{"formula": "CH5N5O6PbS", "sg": "P-1", "xc": "ML-r2SCAN+rVV10", "formation energy per atom [eV atom⁻¹]": -0.59}
{"formula": "CsPBrF3", "sg": "P-1", "case": "vacant F site (VF)", "xc": "ML-r2SCAN with HSE06 band edges", "remark": "further charges may be stable", "(-1/0) level relative to the valence band maximum [eV]": 3.15}
{"formula": "amorphous Si-Ti-Sc-O-N (cation ratio Si:Ti:Sc = 84:10:6, N/(N+O) = 0.21)", "xc": "ML-r²SCAN", "remark": "a learned potential made the glass", "formation energy [eV atom⁻¹]": -2.51}
{"formula": "NdYO3(001) (Pnma) covered by fcc Ag(110)", "xc": "ML-r2SCAN+rVV10", "remark": "this method failed a lab check", "work per unit area to separate the interface into two free surfaces [J m-2]": 1.09}